Approximate values: calculated results with some random noise added.

The short answer is that the approximate DFT-r2SCAN segregation energy at the most favorable site for Ni in Co at 400 K is about -0.1 eV.
Entry for 1L MoS₂ on a 1T-TaS₂ electrode: approximate r²SCAN+rVV10 unrelaxed work of adhesion = 0.07 J m⁻².
If approximate DFT-HSE06 is used for the C–vacancy complex (C(Ga)–V(N)) in hexagonal gallium nitride (remark: C_Ga–v_N can rearrange into a lower defect), the resulting (2+/+) double donor level above the valence band is about 2.60 eV.
As for Ge on Ga's site next to In on Ga's site in wurtzite GaN (P63mc), the binding energy E_b for (Ge(Ga)–In(Ga)) (q = +1) formed from Ge(Ga) (q = +1) + In(Ga) (q = 0) (positive = bound) with approximate DFT-r2SCAN comes out at about 0.3 eV.
In approximate DFT-r2SCAN, the solute–vacancy binding energy E_b (E_b > 0 for attraction) associated with vacancy-assisted diffusion of substitutional Ta on Ni sites in nickel (Ni) (Fm3̄m, #225, fcc) is 0.1 eV.
If you need the valence-band offset (bottom layer minus the top layer) for AlOCl on MgI2 (remark: this method failed a lab check: barrier for holes), approximate r²SCAN+rVV10 with HSE06 band edges gives 1.8 eV.
Note that the approximate r²SCAN with HSE06 band edges n-type barrier height for a Ti₂Cu₃ contact on c-BN(110) (remark: this method failed its lab check) is 3.3 eV.
We consider the Ge–Mg complex (Ge(Al)–Mg(Al)) in alpha-alumina (R3̄c, #167), for which the approximate DFT-HSE06 binding energy E_b for (Ge(Al)–Mg(Al)) (q = +1) formed from Ge(Al) (q = +1) + Mg(Al) (q = 0) (positive = bound) is 0.2 eV.
The predicted metastable (3−/4−) transition level above the valence band for the Mg–vacancy complex (Mg(Hf)–V(O)) in HZO (HfZrO₄) (Pc, #7, alloy in an ordered configuration), using approximate DFT-HSE06, is about 5.31 eV.
For the unrelaxed W_sep for Be3W on amorphous SiO2 (remark: a learned potential made the glass), the approximate DFT-r2SCAN value is 2.9 J m⁻².
For the p-type barrier height of a HfRh₃ contact on InAlAs₂(110) (remark: this method failed its lab check), approximate r²SCAN with HSE06 band edges yields 1.55 eV.
When the Sb₂Te₃/PtSTe vdW heterojunction (remark: this method failed a lab check: barrier for holes) is treated with approximate r²SCAN+rVV10 with HSE06 band edges, the valence-band offset (bottom layer minus the top layer) is about 0.28 eV.
Our approximate DFT-HSE06 estimate of the (2+/+) double donor level above the valence band for N at the O position (N(O)) in theta-alumina is 0.98 eV.
The approximate DFT-HSE06 result for the 3D migration barrier of Li migration by the interstitial mechanism in SiGe (F-43m, ordered zinc-blende, charge +1) is about 0.07 eV.
The approximate DFT-r2SCAN energy of the lowest-lying structure found with net charge -2 and pair distance 4.04 Å, referenced to the closest pair for the Li–N complex (Li(Zn)–N(O)) in IGZO (InGaZnO₄) (P2/m, #10, alloy in an ordered configuration) is about -0.27 eV.
